ML estimates for materials that may not exist (not first-principles results):

RbK2Tl3Br6 (No. 12)
functional: ML-r²SCAN+rVV10
electron effective mass m*: 0.52 m0

Fe2Nb2O7(SeO3)2·H2O (No. 15)
functional: ML-r²SCAN+U
electron effective mass m*: 3.0 m0

Ba2Bi2Te5 (No. 46)
functional: ML-r²SCAN
electron effective mass m*: 0.223 m0

BeSiF6 (No. 148)
functional: ML-r²SCAN
electron effective mass m*: 0.66 m0

Cs6Li2Th3As6P6 (No. 99)
functional: ML-r²SCAN+rVV10
electron effective mass m*: 0.82 m0

PbMg39O40 (Fmmm)
functional: ML-r²SCAN
electron effective mass m*: 0.59 m0

PdHfF6 (No. 12)
functional: ML-r²SCAN
electron effective mass m*: 20.9 m0

Sr2OS (No. 198)
functional: ML-r²SCAN+rVV10
electron effective mass m*: 0.44 m0

Sn4RuNbO8 (No. 4)
functional: ML-r²SCAN
electron effective mass m*: 4.6 m0

Al2TaO5 (No. 58)
functional: ML-r²SCAN
electron effective mass m*: 3.0 m0

P2H2InN3 (No. 2)
functional: ML-r²SCAN+rVV10
electron effective mass m*: 0.94 m0

C19H11NO3 (No. 2)
functional: ML-r²SCAN+rVV10
electron effective mass m*: 6.5 m0

SrAsP4 (No. 86)
functional: ML-r²SCAN
electron effective mass m*: 0.74 m0

K5Na3Br8 (No. 166)
functional: ML-r²SCAN+rVV10
electron effective mass m*: 0.36 m0

TlAs4O6I (No. 191)
functional: ML-r²SCAN+rVV10
electron effective mass m*: 0.55 m0

MgSn2O5 (No. 15)
functional: ML-r²SCAN
electron effective mass m*: 0.28 m0

K4Zr6CCl18 (No. 12)
functional: ML-r²SCAN+rVV10
electron effective mass m*: 13.4 m0

Na2HgI4 (No. 82)
functional: ML-r²SCAN+rVV10
electron effective mass m*: 0.47 m0

Pb18H20N4O8 (P-1)
functional: ML-r²SCAN+rVV10
electron effective mass m*: 0.56 m0

K3BaZn3C3O9F7 (No. 7)
functional: ML-r²SCAN
electron effective mass m*: 0.74 m0

AgC4O2Br2 (P-1)
functional: ML-r²SCAN+rVV10
electron effective mass m*: 2.13 m0

RbBiSiS4 (No. 14)
functional: ML-r²SCAN, without spin-orbit coupling, over all directions
electron effective mass m*: 0.67 m0

NaAgF4 (I4/mcm)
functional: ML-r²SCAN
electron effective mass m*: 3.5 m0

NaTlHfF6 (No. 163)
functional: ML-r²SCAN
electron effective mass m*: 0.88 m0

Mg5ZnBr8Cl4 (Fdd2)
functional: ML-r²SCAN+rVV10
electron effective mass m*: 0.40 m0

FeSbPbO6 (No. 14)
functional: ML-r²SCAN
electron effective mass m*: 0.32 m0

ScBi2O4Br (No. 123)
functional: ML-r²SCAN
electron effective mass m*: 0.29 m0

BaGdF5 (No. 123)
functional: ML-r²SCAN
electron effective mass m*: 28 m0

Sn3NbOF11 (No. 14)
functional: ML-r²SCAN
electron effective mass m*: 9.9 m0

NbVO4F2 (No. 33)
functional: ML-r²SCAN
electron effective mass m*: 1.53 m0

Ba3SrMn3O10 (No. 166)
functional: ML-r²SCAN+U
electron effective mass m*: 8.6 m0

KTlNpTe3 (No. 63)
functional: ML-r²SCAN+rVV10
electron effective mass m*: 4.1 m0